Machine-learning estimates for materials that may not exist (not first-principles results).

| crystal | symmetry | system | method | remark | result |
|---|---|---|---|---|---|
| V<sub>3</sub>MnTi<sub>15</sub>N<sub>19</sub> | Pm | neutral Va<sub>N</sub> center, N-rich growth conditions | ML-r²SCAN | - | formation enthalpy 1.09 eV |
| BL WSSe | - | - | ML-r2SCAN+rVV10 | this method failed a lab check | interfacial work of separation 0.353 J m⁻² |
| Y<sub>4</sub>GaCoS<sub>8</sub> | F-43m | - | ML-r²SCAN | - | hole effective mass 2.33 m_e |
| WCo<sub>4</sub>Hf<sub>2</sub>SmSr | R-3m | - | ML-r²SCAN | - | modulus of rigidity (G) 43.8 GPa |
| RaSbO<sub>3</sub> | Pm-3m | - | ML-r2SCAN, quasi-harmonic to first order | - | α<sub>V</sub>/3 at room temperature (r2SCAN) 13.7 ppm/°C |
| Be<sub>2</sub>GeSiAs<sub>4</sub> | I-4 | B<sub>Si</sub> center, in the growth limit that most favours this defect | ML-r2SCAN with HSE06 band edges | further charges may be stable | midgap formation energy 0.50 eV |
| Ag<sub>8</sub>NbRb<sub>4</sub>Se<sub>2</sub> | P-6 | - | ML-r2SCAN+rVV10 | - | predicted band gap 0.00 eV |
| BePO<sub>2</sub>N | C2/c | - | ML-r²SCAN | - | hole effective mass 2.48 m_e |